Learned estimates of DFT results for possibly hypothetical materials (not first-principles results).

1. CuZn2AlS4 (space group No. 121), at 300 kelvin: ML-DFT (r2SCAN) median lifetime of the phonons responsible for heat conduction 79 ps
2. Ba5(AsO4)3Br (space group No. 176), at 300 kelvin: ML-DFT (r2SCAN) median lifetime of the phonons responsible for heat conduction 7.4 ps